# Values estimated by a neural network

Ni3Hg5O8 (R-3m) by ML-DFT (r2SCAN) (remark: without LO-TO splitting) -> maximum zone-center phonon frequency (no LO-TO splitting) 605 1/cm
LiPS3 (C2/m) by ML-DFT (r2SCAN) (remark: without LO-TO splitting) -> maximum zone-center phonon frequency (no LO-TO splitting) 630 1/cm
Ir20Fe2Zn3Zr18 (R-3m) by ML-DFT (r2SCAN) -> shear modulus μ 79 GPa
Ti11CuO24 (C222), neutral O monovacancy, O-rich growth conditions by ML-r²SCAN+U -> formation enthalpy 0.09 eV
CdLi2SiO4 (I-42m) by ML-r²SCAN+rVV10 -> bulk modulus B_0 105 GPa
Rh2Si/In2AsP(001) Schottky junction by ML-DFT (r2SCAN) -> interface energy 0.89 J m⁻²
LaMg3Co4Ni4 (P-4m2) by ML-DFT (r2SCAN) -> estimated E_gap 0.00 eV
Ta3B3N (Cmcm) by ML-DFT (r2SCAN) -> enthalpy of formation -0.91 eV/atom
h-BN monolayer in contact with Fe(110) by ML-r²SCAN+rVV10 with HSE06 band edges (remark: this method failed a lab check) -> φ_Bn 2.20 eV
melt-quenched amorphous Si0.76Al0.24O1.637N0.162 by ML-hybrid DFT (HSE06) (remark: a learned potential made the glass) -> estimated E_gap (incl. tail states) 5.27 eV
Pu3B4I12N2O39 (P1) by ML-DFT (r2SCAN) -> static relative permittivity 10.7
Sr2SiO4 (P2_1/c), Li-for-Sr substitution by ML-hybrid DFT (HSE06) (remark: further charges may be stable) -> (0/1-) charge transition level above the VBM 0.80 eV